orthorhombic intermetallic NiYGa (Pnma, No. 62) was studied in ML-r2SCAN, where its lowest-energy plasmon equals 14 eV.